At the ML-r²SCAN level, K2Lu3In6AgAu4 (I4/m) shows a shear elastic modulus of 22.5 GPa.
According to ML-r²SCAN, YTiGe6 (I-4m2) has a shear elastic modulus of 55 GPa.
At the ML-r²SCAN level, LiSm2O3 (Cmcm) shows a shear elastic modulus of 74 GPa.
At the ML-r²SCAN level, Ti3ReBi4 (P-6m2) shows a shear elastic modulus of 35.5 GPa.